Predictions of a model fitted to DFT for materials that may not exist

ML-r²SCAN with HSE06 band edges gives a Si_{B} center in orthorhombic LiNa2BO3 in Pmmn (remark: further charges may be stable) an ε(0/1+) − Ev of 2.76 eV. ML-r²SCAN+rVV10 gives the (010) face of monoclinic K2CrP2S7 in P2_1/c an IP of 4.58 eV. ML-HSE06+SOC predicts that Al0.3125Ga0.6875P0.8125Sb0.1875/AlP on GaAs(001) (remark: this method failed a lab check) has a conduction-band offset (AlP minus Al0.3125Ga0.6875P0.8125Sb0.1875) of -0.44 eV. ML-r²SCAN on a learned potential's paths predicts that Hg migration by the vacancy mechanism in BaHg3 in P63/mmc (path: the easiest) has a barrier height for migration of 0.33 eV.